A fitted model's guesses for real and hypothetical materials.

[ML-HSE06 + spin-orbit coupling] In0.5Al0.0625Ga0.4375As/Al0.5625Ga0.4375As0.3125P0.6875 heterojunction (substrate: AlAs0.5P0.5(001)) (remark: this method failed a lab check): conduction-band offset (second layer minus the first layer) = 0.28 eV
[ML-HSE06 + spin-orbit coupling] Zn0.9375Mg0.0625S0.5625Se0.4375/GaP0.875As0.125 heterojunction (substrate: GaP0.6875Sb0.3125(001)) (remark: this method failed a lab check): conduction-band offset (second layer minus the first layer) = -0.07 eV
[ML-HSE06 + spin-orbit coupling] InSb0.25As0.75/Al0.3125In0.6875As heterojunction (substrate: GaSb(001)) (remark: this method failed a lab check): conduction-band offset (second layer minus the first layer) = 0.33 eV
[ML-HSE06 + spin-orbit coupling] Ge0.9375Si0.0625/Ge0.0625Si0.9375 heterojunction (substrate: Si0.3125Ge0.6875(001)) (remark: this method failed a lab check): conduction-band offset (second layer minus the first layer) = -0.69 eV
[ML-HSE06 + spin-orbit coupling] GaSb/AlSb0.75P0.25 heterojunction (substrate: GaSb(001)) (remark: this method failed a lab check): conduction-band offset (second layer minus the first layer) = 0.11 eV
[ML-HSE06 + spin-orbit coupling] Al0.8125In0.1875Sb/Al0.625In0.375Sb heterojunction (substrate: InAs(001)) (remark: this method failed a lab check): conduction-band offset (second layer minus the first layer) = 0.01 eV
[ML-HSE06 + spin-orbit coupling] In0.6875Ga0.3125As/In0.25Al0.75As on InAs0.25P0.75(001) (remark: this method failed a lab check): conduction-band offset (second layer minus the first layer) = 0.93 eV
[ML-HSE06 + spin-orbit coupling] In0.0625Al0.625Ga0.3125As0.8125P0.1875/In0.625Al0.0625Ga0.3125As0.625P0.375 on GaAs(001) (remark: this method failed a lab check): conduction-band offset (second layer minus the first layer) = -0.48 eV
[ML-HSE06 + spin-orbit coupling] AlSb/In0.125Al0.0625Ga0.8125As0.0625Sb0.9375 on InAs(001) (remark: this method failed a lab check): conduction-band offset (second layer minus the first layer) = -0.47 eV
[ML-HSE06 + spin-orbit coupling] Cd0.125Zn0.875Se/In0.375Ga0.625As0.5625P0.4375 heterojunction (substrate: Ge(001)) (remark: this method failed a lab check): conduction-band offset (second layer minus the first layer) = -0.09 eV
[ML-HSE06 + spin-orbit coupling] Mg0.875Zn0.125S/Ga0.8125Al0.1875As heterojunction (substrate: Ge(110)) (remark: this method failed a lab check): conduction-band offset (second layer minus the first layer) = -0.24 eV
[ML-HSE06 + spin-orbit coupling] Ga0.6875In0.3125As/Zn0.6875Hg0.3125Se heterojunction (substrate: InP(001)) (remark: this method failed a lab check): conduction-band offset (second layer minus the first layer) = 0.01 eV
[ML-HSE06 + spin-orbit coupling] In0.3125Ga0.6875As0.75Sb0.25/Al0.6875In0.3125P heterojunction (substrate: GaAs(001)) (remark: this method failed a lab check): conduction-band offset (second layer minus the first layer) = 0.19 eV
[ML-HSE06 + spin-orbit coupling] Mg0.3125Hg0.6875Se/Al0.3125Ga0.6875As0.9375Sb0.0625 heterojunction (substrate: InP(110)) (remark: this method failed a lab check): conduction-band offset (second layer minus the first layer) = 0.70 eV
[ML-HSE06 + spin-orbit coupling] In0.4375Al0.1875Ga0.375As0.5Sb0.5/In0.75Ga0.25As0.3125P0.6875 heterojunction (substrate: InAs(001)) (remark: this method failed a lab check): conduction-band offset (second layer minus the first layer) = -0.25 eV
[ML-HSE06 + spin-orbit coupling] In0.5625Al0.4375P/GaAs0.5625Sb0.4375 on InP(001) (remark: this method failed a lab check): conduction-band offset (second layer minus the first layer) = -0.26 eV
[ML-HSE06 + spin-orbit coupling] In0.0625Al0.6875Ga0.25N/In0.25Al0.125Ga0.625N heterojunction (substrate: GaN(0001)) (remark: this method failed a lab check): conduction-band offset (second layer minus the first layer) = -1.12 eV
[ML-HSE06 + spin-orbit coupling] In0.75Ga0.25As0.4375P0.5625/In0.1875Al0.75Ga0.0625As0.6875Sb0.3125 heterojunction (substrate: In0.75Al0.25As(001)) (remark: this method failed a lab check): conduction-band offset (second layer minus the first layer) = 0.80 eV
[ML-HSE06 + spin-orbit coupling] Ga0.125Al0.875As/Al0.125Ga0.875As0.75P0.25 heterojunction (substrate: GaAs(001)) (remark: this method failed a lab check): conduction-band offset (second layer minus the first layer) = 0.05 eV
[ML-HSE06 + spin-orbit coupling] In0.6875Ga0.3125As0.5625Sb0.4375/Cd0.75Mg0.25S on InP(001) (remark: this method failed a lab check): conduction-band offset (second layer minus the first layer) = 0.18 eV
[ML-HSE06 + spin-orbit coupling] InAs/AlP heterojunction (substrate: InP(001)) (remark: this method failed a lab check): conduction-band offset (second layer minus the first layer) = 0.44 eV
[ML-HSE06 + spin-orbit coupling] AlAs/In0.3125Al0.0625Ga0.625As heterojunction (substrate: GaAs(110)) (remark: this method failed a lab check): conduction-band offset (second layer minus the first layer) = -0.26 eV
[ML-HSE06 + spin-orbit coupling] In0.8125Ga0.1875As0.1875P0.8125/Al0.625In0.375As heterojunction (substrate: GaAs0.5625Sb0.4375(110)) (remark: this method failed a lab check): conduction-band offset (second layer minus the first layer) = 0.43 eV
[ML-HSE06 + spin-orbit coupling] In0.125Al0.4375Ga0.4375P/Al0.75Ga0.25P on GaAs(001) (remark: this method failed a lab check): conduction-band offset (second layer minus the first layer) = -0.19 eV
[ML-HSE06 + spin-orbit coupling] In0.5625Al0.4375As0.9375P0.0625/Al0.9375In0.0625As heterojunction (substrate: InP(001)) (remark: this method failed a lab check): conduction-band offset (second layer minus the first layer) = 0.21 eV
[ML-HSE06 + spin-orbit coupling] Ga0.6875In0.3125P/ZnTe0.25Se0.75 heterojunction (substrate: GaAs(110)) (remark: this method failed a lab check): conduction-band offset (second layer minus the first layer) = 0.00 eV
[ML-HSE06 + spin-orbit coupling] In0.3125Al0.6875As0.6875Sb0.3125/GaSb0.6875As0.3125 heterojunction (substrate: GaSb(001)) (remark: this method failed a lab check): conduction-band offset (second layer minus the first layer) = -0.36 eV
[ML-HSE06 + spin-orbit coupling] AlP0.8125As0.1875/Ga0.6875Al0.3125As heterojunction (substrate: Cd0.375Mg0.625S(001)) (remark: this method failed a lab check): conduction-band offset (second layer minus the first layer) = 0.44 eV
[ML-HSE06 + spin-orbit coupling] Ge0.78125Si0.21875/Si heterojunction (substrate: InP(110)) (remark: this method failed a lab check): conduction-band offset (second layer minus the first layer) = -0.16 eV
[ML-HSE06 + spin-orbit coupling] Mg0.125Cd0.1875Zn0.6875O/Ga0.9375Al0.0625N heterojunction (substrate: GaN(0001)) (remark: this method failed a lab check): conduction-band offset (second layer minus the first layer) = 0.71 eV
[ML-HSE06 + spin-orbit coupling] Ge0.75Si0.25/Sn0.03125Si0.96875 heterojunction (substrate: Si0.75Ge0.25(001)) (remark: this method failed a lab check): conduction-band offset (second layer minus the first layer) = -0.37 eV
[ML-HSE06 + spin-orbit coupling] Ga0.6875In0.3125As/Al0.4375Ga0.5625As0.75Sb0.25 heterojunction (substrate: GaAs0.3125P0.6875(001)) (remark: this method failed a lab check): conduction-band offset (second layer minus the first layer) = 0.26 eV